Approximate values from a learned model for real and hypothetical materials (not calculations):

We ran ML-r2SCAN+rVV10 on Ra$_9$Hg$_2$Te$_9$ (space group #63) and found that its bulk modulus K is 28 GPa.
When the ZnSe/ZnMgS (Zn content 43.75%) heterojunction on a (110) GaAs substrate is calculated with ML-HSE06 + SOC (remark: this method failed a lab check), the conduction band offset (Zn$_{0.4375}$Mg$_{0.5625}$S relative to ZnSe) is 0.3 eV.
When NaCsMg$_2$Bi$_2$ (space group #176) is calculated with ML-r2SCAN+rVV10, the electron band mass is 0.10 mₑ.
When HfCrGeRhO6 (space group P-1) is calculated with ML-evGW0, the predicted E$_g$ is 2.7 eV.
When Be$_2$ZnTe$_3$ (space group #9) is calculated with ML-evGW0, the predicted E$_g$ is 3.3 eV.
When Mg$_2$BeZnSe$_4$ (space group #121) is calculated with ML-DD-RSH-CAM with spin-orbit coupling, the predicted E$_g$ is 3.9 eV.
When Cd/S site exchange in cadmium sulphide (space group #154) (charge: 0) is calculated with ML-r2SCAN+rVV10, the energy cost of swapping two nearby atoms is 4.4 eV.
We ran ML-r²SCAN on lanthanum monoxide (space group #221) (remark: without LO-TO splitting) and found that its ω$_{max}$(Γ) is 230 1/cm.